Surrogate-model predictions

wurtzite AlN (space group P63mc), one Mn atom in place of a host Al atom with C occupying one N site as its nearest neighbour
functional: estimated HSE06
remark: shallow levels aren't counted
+5/+1 level relative to the VBM: 0.09 eV

HfO2, +1 state of mobile interstitial Re, polar orthorhombic
functional: ML-HSE06
migration energy: 2.76 eV

silicon, Cl_i-Co_i pair
functional: estimated HSE06
binding energy (attraction positive) for Cl_i(0) + Co_i(+1) → Cl_i–Co_i(+1): 0.5 eV

4H-SiC, Se in place of one C atom next to Te replacing a Si atom
functional: estimated HSE06
complex binding energy for total charge 0: 0.89 eV

Ga2O3, Cr_i [+1], β-phase
functional: estimated r2SCAN
hopping barrier for long-range diffusion: 0.3 eV